Estimated by a model fitted to DFT

{"compound": "monoclinic HfO2", "space_group": "P21/c", "system": "F on O's site next to Nb on Hf's site", "method": "estimated DFT-HSE06", "remark": "shallow levels aren't counted", "(+/0) defect level below the bottom of the conduction band [eV]": 1.57}
{"compound": "4H-silicon carbide", "system": "fluorine-magnesium pair (Fᵢ–Mg_Si)", "method": "ML-DFT-HSE06", "binding energy of the complex ((Mg_Si-Fᵢ) (q = 0) from Mg_Si (q = -1) + Fᵢ (q = +1), energy cost of separating the pair) [eV]": 2.03}